Values estimated by a neural network for known or invented materials (not first-principles results).

With ML-HSE06+SOC, we obtain for In0.5625Ga0.4375As/GaAs0.8125P0.1875 on GaAs(001) (remark: this method failed a lab check) an electron barrier from the first layer into the second of 0.51 eV.
With ML-HSE06+SOC, we obtain for MgS0.75Te0.25/InP on Ge(001) (remark: this method failed a lab check) an electron barrier from the first layer into the second of -0.75 eV.
With ML-HSE06+SOC, we obtain for CdTe/Hg0.0625Cd0.9375Te on InSb(001) (remark: this method failed a lab check) an electron barrier from the first layer into the second of -0.09 eV.
With ML-HSE06+SOC, we obtain for Al0.75Ga0.25As/Al0.5Ga0.5As0.5625Sb0.4375 on In0.375Al0.625As(001) (remark: this method failed a lab check) an electron barrier from the first layer into the second of 0.29 eV.
Calculations on GaSb/In0.0625Al0.9375Sb on In0.55Ga0.45As(001) with ML-HSE06+SOC (remark: this method failed a lab check) yield an electron barrier from the first layer into the second of -0.08 eV.
With ML-HSE06+SOC, we obtain for an In0.25Ga0.75As0.75Sb0.25/InGaP (75% In) heterostructure (substrate: GaSb(001)) (remark: this method failed a lab check) an electron barrier from the first layer into the second of 0.28 eV.
With ML-HSE06+SOC, we obtain for an Al0.4375Ga0.5625As0.0625Sb0.9375/AlSb heterostructure (substrate: In0.6875Ga0.3125As(001)) (remark: this method failed a lab check) an electron barrier from the first layer into the second of -0.11 eV.
Calculations on an In0.1875Al0.0625Ga0.75As/In0.25Ga0.75As0.4375P0.5625 heterostructure (substrate: GaAs0.875P0.125(001)) with ML-HSE06+SOC (remark: this method failed a lab check) yield an electron barrier from the first layer into the second of 0.21 eV.
Calculations on an InGaSb (37.5% In)/In0.0625Al0.1875Ga0.75Sb heterostructure (substrate: GaSb(001)) with ML-HSE06+SOC (remark: this method failed a lab check) yield an electron barrier from the first layer into the second of 0.24 eV.
With ML-HSE06+SOC, we obtain for an InGaAs (62.5% In)/InGaAs (56.25% In) heterostructure (substrate: InP(001)) (remark: this method failed a lab check) an electron barrier from the first layer into the second of 0.05 eV.
Calculations on Hg0.5Zn0.5S0.0625Se0.9375/Hg0.25Mg0.75Se on InP(001) with ML-HSE06+SOC (remark: this method failed a lab check) yield an electron barrier from the first layer into the second of 0.74 eV.
Calculations on a MgSSe (68.75% Se)/Al0.375Ga0.625As0.375Sb0.625 heterostructure (substrate: In0.25Ga0.75As(001)) with ML-HSE06+SOC (remark: this method failed a lab check) yield an electron barrier from the first layer into the second of 0.02 eV.